Estimates for ideal, clean interfaces

formula	method	work of separation per unit area [J m⁻²]
BaAgSb (11-20) [P63/mmc]/ZnO2H2 (010) [P212121] junction	estimated r²SCAN+rVV10	1.26
Cmcm TiSi2(021) on Pm-3m LuPd(110)	estimated r²SCAN+rVV10	2.8